Neural-network predictions for real and hypothetical materials (not first-principles results).

We ran ML-r2SCAN on Nb (110) and found that its r²SCAN ΔE_ads(H) is -1.01 eV. We ran ML-r2SCAN on a dilute Ru dopant in Ag and found that its solution energy relative to the elemental solute is 2.03 eV. When the (20-1) surface of GaS2 in C2/m is calculated with ML-r2SCAN+rVV10, the ionization energy is 5.89 eV. We ran ML-r2SCAN+rVV10 on Pt(001) on top of Ta2C(0001) (remark: this method failed a lab check) and found that its work of separation is 6.35 J/m^2. When hexagonal Au2In2Sn in P63/mmc, no. 194 is calculated with ML-r2SCAN, the shear modulus μ is 22.0 GPa. When TiPdGe/4H-SiC(0001) is calculated with ML-r2SCAN with HSE06 band edges (remark: this method failed a lab check), the barrier height Φ_Bn is 1.06 eV. We ran ML-r2SCAN+rVV10 on tetragonal SrMg4 (110) in I4/mmm, no. 139 and found that its WF is 3.40 eV. We ran ML-r2SCAN+rVV10 with HSE06 band edges on Fddd TiGe2(111) on C2/c SrSiO3(100), fit 2 (remark: this method failed a lab check) and found that its barrier height Φ_Bn is 2.76 eV. We ran ML-r2SCAN+rVV10 on cubic NaAl5C2N4 in Pa-3, no. 205 and found that its isotope-pure κ_ph at T = 300 K, averaged over directions (BTE, r2SCAN) is 26.1 W/m·K. We ran ML-r2SCAN+U on NdCu3Ga4O12 in Im-3 and found that its B_0 is 220 GPa. We ran ML-PBEsol on tetragonal LaSeAl6 (112) in P4/mmm, no. 123 and found that its γ_surf is 0.76 J/m^2. We ran an ML model of a dielectric-dependent hybrid with spin–orbit coupling on the AgNbO3–LaAl0.75Lu0.25O3 heterointerface on a (001) NdScO3 substrate (remark: this method failed a lab check) and found that its valence band offset E_v(AgNbO3) − E_v(LaAl0.75Lu0.25O3) is 0.58 eV.